## TaTcNb in P3m1
ML-r2SCAN results
imaginary part of the interband dielectric function at 0.75 eV: 39.8

## Mg$_2$Ag$_3$Sn$_2$P in P1
ML-r2SCAN results
imaginary part of the interband dielectric function at 0.75 eV: 25.0

## Sc$_2$AgHf in R$\bar{3}$m
ML-r2SCAN results
imaginary part of the interband dielectric function at 0.75 eV: 43.8

## Mg$_2$Al in Cmcm
ML-r2SCAN results
imaginary part of the interband dielectric function at 0.75 eV: 99

## YTaAg$_2$ in Cmcm
ML-r2SCAN+rVV10 results
imaginary part of the interband dielectric function at 0.75 eV: 36.9

## Li$_2$Al$_6$In$_2$Cu$_3$Ag in R$\bar{3}$m
ML-r2SCAN results
imaginary part of the interband dielectric function at 0.75 eV: 44.8

## MgTiNi$_6$ in P4/mmm
ML-r2SCAN results
imaginary part of the interband dielectric function at 0.75 eV: 34.7

## TaNi2FeC in P4/mmm
ML-r2SCAN results
imaginary part of the interband dielectric function at 0.75 eV: 36.5

## Ce$_3$Ni$_4$Rh$_4$ in Immm
ML-r2SCAN results
imaginary part of the interband dielectric function at 0.75 eV: 61

## La$_4$Sb$_2$SeTe in P2/m
ML-r2SCAN+rVV10 results
imaginary part of the interband dielectric function at 0.75 eV: 1.27

## Sc$_2$BBi in P6$_3$/mmc
ML-r2SCAN results
imaginary part of the interband dielectric function at 0.75 eV: 18.1

## Ca$_2$Pd$_2$Ag$_4$P$_5$ in I4/mmm
ML-r2SCAN results
imaginary part of the interband dielectric function at 0.75 eV: 18.6

## NbMo$_3$Zn$_2$C$_2$ in P3m1
ML-r2SCAN results
imaginary part of the interband dielectric function at 0.75 eV: 40.0

## Au$_8$AlGe$_2$ in Immm
ML-r2SCAN results
imaginary part of the interband dielectric function at 0.75 eV: 74

## MgGe$_3$Tl$_3$ in R$\bar{3}$
ML-r2SCAN results
imaginary part of the interband dielectric function at 0.75 eV: 42.3

## Cr6As2Te3O in C2/m
ML-r2SCAN+rVV10 results
imaginary part of the interband dielectric function at 0.75 eV: 21.7

## CaNbPt2 in C2221
ML-r2SCAN results
imaginary part of the interband dielectric function at 0.75 eV: 39.2

## HoNb$_2$B$_4$ in Immm
ML-r2SCAN results
imaginary part of the interband dielectric function at 0.75 eV: 26.1

## LaRu4Zn8 in I4/mmm
ML-r2SCAN results
imaginary part of the interband dielectric function at 0.75 eV: 42.4

## MnZr2Au in P4mm
ML-r2SCAN results
imaginary part of the interband dielectric function at 0.75 eV: 54

## La$_4$Zn$_{15}$Cu$_2$Si$_4$Rh$_4$ in P4/nmm
ML-r2SCAN results
imaginary part of the interband dielectric function at 0.75 eV: 46.0

## LaPd4Ni4 in P-6m2
ML-r2SCAN results
imaginary part of the interband dielectric function at 0.75 eV: 56

## ordered HfIn$_{0.5}$Al$_{1.5}$ in R$\bar{3}$m
ML-r2SCAN results
imaginary part of the interband dielectric function at 0.75 eV: 40.6

## La$_4$Ge$_4$BPPd$_{10}$ in R3m
ML-r2SCAN results
imaginary part of the interband dielectric function at 0.75 eV: 40.4

## SrZn$_4$Ga$_2$CoSnPd in P4/mmm
ML-r2SCAN results
imaginary part of the interband dielectric function at 0.75 eV: 36.0

## Al$_2$TiMo in P4/mmm
ML-r2SCAN results
imaginary part of the interband dielectric function at 0.75 eV: 45.0

## ordered Ca$_{0.5}$Ba$_{2.5}$Hf$_2$ in R$\bar{3}$m
ML-r2SCAN results
imaginary part of the interband dielectric function at 0.75 eV: 34.6

## Ca2PtSi3 in P6/mmm
ML-r2SCAN results
imaginary part of the interband dielectric function at 0.75 eV: 21.7

## ZrNb$_2$C$_2$ in P$\bar{3}$m1
ML-r2SCAN results
imaginary part of the interband dielectric function at 0.75 eV: 37.2

## SrZn$_2$Fe$_4$Au$_6$ in I4/mmm
ML-r2SCAN results
imaginary part of the interband dielectric function at 0.75 eV: 56

## SrAu$_4$Al$_4$ in I4/m
ML-r2SCAN results
imaginary part of the interband dielectric function at 0.75 eV: 22.8

## LuTa3W2N9 in Immm
ML-r2SCAN results
imaginary part of the interband dielectric function at 0.75 eV: 8.3